Surrogate-model predictions

P63/mmc Ru(0001) on I-42d CuBS2(103) was studied in estimated r²SCAN+rVV10 (remark: this method failed a lab check: work of separation), where its ideal work of separation (W<sub>sep</sub>) equals 2 J/m^2.
the P-6m2 NbN (10-10)/P6<sub>3</sub>/mmc Tm (0001) interface was studied in estimated r²SCAN+rVV10, where its ideal work of separation (W<sub>sep</sub>) equals 3.9 J/m^2.
the Pm-3m HoHg (110)/Im-3m Ta (110) interface was studied in estimated r²SCAN+rVV10, where its ideal work of separation (W<sub>sep</sub>) equals 3 J/m^2.
Pm-3n W(100) on Fm-3m CsH(100) was studied in estimated r²SCAN+rVV10 (remark: this method failed a lab check: work of separation), where its ideal work of separation (W<sub>sep</sub>) equals 1.2 J/m^2.
Fm-3m NdN(100) on Pnna GeAsSe(001) was studied in estimated r²SCAN+rVV10, where its ideal work of separation (W<sub>sep</sub>) equals 0.7 J/m^2.
the P6/mmm TaB<sub>2</sub> (10-11)/Pa-3 PdAs<sub>2</sub> (110) interface was studied in estimated r²SCAN+rVV10, where its ideal work of separation (W<sub>sep</sub>) equals 1.9 J/m^2.
the P6<sub>3</sub>/mmc Re (10-10)/C2/m Sr<sub>2</sub>Ru<sub>3</sub>O<sub>10</sub> (100) interface was studied in estimated r²SCAN+rVV10, where its ideal work of separation (W<sub>sep</sub>) equals 2.5 J/m^2.
Within estimated r²SCAN+rVV10, the Cmcm ZrGe<sub>2</sub> (001)/I-43m Pd<sub>16</sub>S<sub>7</sub> (110) interface is found to have an ideal work of separation (W<sub>sep</sub>) of 2.9 J/m^2.
Fm-3m NiSi2(110) on P6/mmm HfB2(0001) was studied in estimated r²SCAN+rVV10, where its ideal work of separation (W<sub>sep</sub>) equals 4.4 J/m^2.
Within estimated r²SCAN+rVV10, the P4/mbm Nb<sub>3</sub>Si<sub>2</sub> (110)/P-3m1 MgI<sub>2</sub> (0001) interface (remark: this method failed a lab check: work of separation) is found to have an ideal work of separation (W<sub>sep</sub>) of 0.5 J/m^2.
R-3m BaGeF6(01-12) on P41212 TeO2(100) was studied in estimated r²SCAN+rVV10, where its ideal work of separation (W<sub>sep</sub>) equals 0.5 J/m^2.
the R-3m AgScO<sub>2</sub> (01-12)/Pm-3m Na<sub>3</sub>OCl (100) interface was studied in estimated r²SCAN+rVV10, where its ideal work of separation (W<sub>sep</sub>) equals 1 J/m^2.
Within estimated r²SCAN+rVV10, the Fm-3m Al (111)/P4<sub>2</sub>/mbc SeO<sub>2</sub> (100) interface (remark: this method failed a lab check: work of separation) is found to have an ideal work of separation (W<sub>sep</sub>) of 2 J/m^2.
the I4<sub>1</sub>md NbP (101)/I4/mmm NbPd<sub>3</sub> (101) interface was studied in estimated r²SCAN+rVV10, where its ideal work of separation (W<sub>sep</sub>) equals 4.2 J/m^2.
the R-3m LiPb (11-20)/C2/m NbTe<sub>2</sub> (10-1) interface was studied in estimated r²SCAN+rVV10, where its ideal work of separation (W<sub>sep</sub>) equals 0.5 J/m^2.
Within estimated r²SCAN+rVV10, Pm-3m ThTe(110) on Pnma HfSi(110) is found to have an ideal work of separation (W<sub>sep</sub>) of 2.1 J/m^2.
Within estimated r²SCAN+rVV10, the P6<sub>3</sub>/mmc Tm (0001)/Pnnm Pd<sub>2</sub>B (010) interface is found to have an ideal work of separation (W<sub>sep</sub>) of 3.9 J/m^2.
Within estimated r²SCAN+rVV10, Pm-3m Ni3Ge(111) on F-43m AlSb(111)A (remark: this method failed a lab check: work of separation) is found to have an ideal work of separation (W<sub>sep</sub>) of 1.9 J/m^2.
Cmcm ZrSi2(021) on Fm-3m BaTe(100) was studied in estimated r²SCAN+rVV10 (remark: this method failed a lab check: work of separation), where its ideal work of separation (W<sub>sep</sub>) equals 0.5 J/m^2.
Within estimated r²SCAN+rVV10, Fd-3m LiGa(111) on P4/nmm ZrS(001) is found to have an ideal work of separation (W<sub>sep</sub>) of 0.7 J/m^2.
Within estimated r²SCAN+rVV10, the Pm-3m Po (100)/I4<sub>1</sub>/amd Mo<sub>2</sub>N (001) interface is found to have an ideal work of separation (W<sub>sep</sub>) of 1.7 J/m^2.
the Pm-3m ScRh<sub>3</sub> (111)/Cmcm YGe<sub>3</sub> (010) interface was studied in estimated r²SCAN+rVV10, where its ideal work of separation (W<sub>sep</sub>) equals 3.9 J/m^2.
the Cmcm YSi (111)/Pnnm NiSb<sub>2</sub> (110) interface was studied in estimated r²SCAN+rVV10, where its ideal work of separation (W<sub>sep</sub>) equals 2.2 J/m^2.
the RuAl (110)/FeSi-type CoSi (110) interface was studied in estimated r²SCAN+rVV10 (remark: this method has passed no lab check, and failed one on pairs that react), where its separation work equals 3.8 J/m^2.